Mg6Mn3Mo4Rh3 (R3m, no. 160) by ML-r2SCAN → largest atomic moment 3.50 μB
CoPtSbO6 (P-31c, no. 163) by ML-r2SCAN+U → largest atomic moment 2.71 μB
Ni4IrCu (C2/m, no. 12) by ML-r2SCAN → largest atomic moment 0.76 μB
Mg8Sc15CrSe32 (R-3m, no. 166) by ML-PBE0 → largest atomic moment 3.02 μB
FeRhNiGe (I-4m2, no. 119) by ML-r2SCAN → largest atomic moment 3.13 μB
Rb2CuO2 (I4/mmm, no. 139) by ML-rev-vdW-DF2 → largest atomic moment 0.44 μB
SrGdCoRuS6 (P2/c, no. 13) by ML-r2SCAN → largest atomic moment 7.2 μB
MoNi14B (P4/mmm) by ML-r2SCAN → largest atomic moment 0.72 μB
La6Ir (R-3, no. 148) by ML-r2SCAN → largest atomic moment 0.083 μB
Sr2Co3Si5 (Ibam, no. 72) by ML-r2SCAN → largest atomic moment 0.92 μB
NbMoGe3P5 (Pnma, no. 62) by ML-r2SCAN+rVV10 → largest atomic moment 0.47 μB
CuNb3Se8 (P2/m) by ML-r2SCAN+rVV10 → largest atomic moment 0.260 μB